# Properties predicted by machine learning for possibly hypothetical materials (not first-principles results)

- P31c Si3N4(10-10) on 4H SiC(11-20): ML-r2SCAN+rVV10 (remark: this method failed a lab check) work of separation 3.0 J m⁻²
- P63mc CdS(11-20) on Pm-3m NdB6(111): ML-r2SCAN+rVV10 (remark: this method failed a lab check) work of separation 0.7 J m⁻²